ML-r²SCAN predicts that NaCd(LaO2)3 (R3) has a strongest infrared line of 203 cm-1. ML-r²SCAN predicts that Li2ZrWO6 (R3) has a highest longitudinal phonon frequency at gamma of 906 cm-1. ML-r²SCAN gives Bi5MgPd3 (P2/m) a cohesive energy with spin-orbit coupling of 2.8 eV/atom. ML-r²SCAN predicts that Cu2CdGeSeS3 (Cm) has a mean sound speed of 2.7 km/s. ML-r²SCAN predicts that Si5NiPb3 (P63/mcm) has a rms Fermi velocity of 6.2 ×10⁵ m/s. ML-r²SCAN predicts that BaPd6Ge4 (P-6m2) has a states at the Fermi level of 0.40 per eV per atom. ML-r²SCAN predicts that Zr2Rh2InBi (I-42d) (at 300 K) has a lattice thermal conductivity of 8 W/(m K). ML-r²SCAN+rVV10 predicts that Ca6TeS5 (C2/m) has an estimated gap slope with log volume of 2.7 eV. ML-r²SCAN predicts that Pd2AlSn8 (P4/mmm) has a formation energy with spin-orbit coupling of 0.0 eV/atom. ML-r²SCAN predicts that IrAuGa (P4mm) has a size of the spin polarisation at Fermi level of 5 %. ML-r²SCAN gives Sr3MoO6 (R-3) (at 300 K) a tunnelling percent of conductivity of 7. ML-r²SCAN+rVV10 shifted to the HSE06 gap gives Sb2CNH3F14 (P21/m) a birefringence at long wavelengths of 0.020. ML-r²SCAN+rVV10 gives C3H8O6P2Zn (P21/c) a volume of 9.6 Å³ per atom. ML-r²SCAN shifted to the HSE06 gap predicts that CaAlF5 (P212121) has a refractive index at 589 nm (along c) of 1.4. ML-r²SCAN gives Ta4CoIr5 (P4/mmm) a permittivity at 633 nm (ε1) of 9. ML-r²SCAN with HSE06's shift predicts that amorphous yttrium tantalum indium oxide (Y0.49Ta0.31In0.2O1.81) (remark: a learned potential made the glass; this method failed a lab check) has a refractive index at 633 nm of 2.04. ML-r²SCAN gives Ba2RhAs (Fm-3m) a states at Fermi level of 0.25 per eV per atom. ML-r²SCAN+rVV10 and r²SCAN gives CsNi2Br5 (I4/mcm) a highest polar longitudinal frequency of 249 cm-1. ML-r²SCAN+U predicts that Ba3CuBe2O8 (Pmm2) (at 300 K) has a four phonon percent of heat carrying phonons scattering of 11. ML-r²SCAN+rVV10 shifted to the HSE06 gap gives Zn2Bi2S5 (C2/m) a refractive index at 589 nm of 3.4. ML-r²SCAN+U predicts that manganese selenate (110) (Cmcm) (from the bulk band edges) has an electron affinity of 5.5 eV. ML-r²SCAN predicts that Sr3Ir4Cu2 (C2/m) has a states at the Fermi level of 0.43 per eV per atom. ML-r²SCAN+rVV10 predicts that Fm-3m ZrN(100) on Pbcn SrB2O4(101) has a shortest distance across of 2.2 Å. ML-r²SCAN+rVV10 predicts that CaAl5ZnFe5 (C2/m) has an interband ε2 (1.5 eV) of 24.